These calculated values have been blurred a little, so none is exact

approximate r2SCAN run on tin monoxide (P4/nmm), Al(i) migration, tetragonal, singly positive (remark: r2SCAN's barrier changed by +0.39 eV from the smaller supercell to the larger, so it may not be converged in the cell's size) finished: migration barrier (within the (0 0 1) plane) = 2.09 eV
approximate r2SCAN run on Si2N2O (Cmc21), H migration by the interstitial mechanism, orthorhombic, charge +1 finished: migration barrier (along [0 0 1]) = 1.45 eV
approximate r2SCAN run on molybdenum (Im-3m), vacancy-mediated Ge diffusion on the Mo sublattice, bcc finished: migration barrier (in all three dimensions) = 1.5 eV